Estimates, from a fitted model

Columns: ML-estimated volume per atom [Å³]; ML-estimated Debye temperature [K]; ML-estimated heat of formation [eV/atom]; ML-estimated incompressibility [GPa]; ML-estimated thermal conductivity κ [W/(m K)]
Ti3Tl2S2F18: 15.79 216 -2.7 21 0.80
Sb0.8Ge0.2 (I41/amd): 28.1 200 0.02 43 12
K4Li6H2RuO13: 13.09 330 -1.5 30 1.8
K3Fe2P3O12: 13.90 455 -2.4 62 3.6
BiReI: 28.6 149 0.04 37 2.1
Ga3I8: 40.9 109 -0.60 11 1.1
KLi2La4B5O15 (P2/c): 12.29 421 -3.1 90 2.1
FeGe2O4: 12.32 420 -1.7 100 3.4
ErPPd: 17.50 293 -1.4 130 2.8
Na2Mn3P4O14: 11.69 508 -2.5 73 2.1
Rb4K2CuSi2O8 (P42/mnm): 18.02 287 -2.3 45 1.3
YNa(CO3)2: 11.74 453 -2.4 69 2.7
Ti0.95Nb0.05C: 10.61 910 -1.0 240 39
Mn3Sc2Si4: 14.14 558 -0.65 130 4.8
CdCsLaSe3: 33.3 154 -1.6 22 0.73
Rb2GdNb2ClO7: 17.32 316 -2.9 59 1.2
CoTa6Si6: 14.79 433 -0.59 220 12
K20Si3Sn8O12 (Cc): 26.2 230 -1.3 24 1.0
AgFeI4: 35.2 116 -0.33 15 0.65
SrSm2O4: 15.57 385 -3.6 110 2.0
LiSb4Au3: 23.0 173 -0.20 71 16
NdSi3GeRu3Au: 16.20 341 -0.62 160 9
CeTeN: 21.8 255 -1.6 75 4.2
CaPd3C: 14.90 219 -0.35 120 13